Calculated results with some random noise added

approximate DFT-HSE06 run on 4H-silicon carbide [P6₃mc], Be(Si)–As(Si) complex (remark: at or just beyond a band edge in HSE06) finished: transition level ε(+1/0) measured from the VBM = -0.61 eV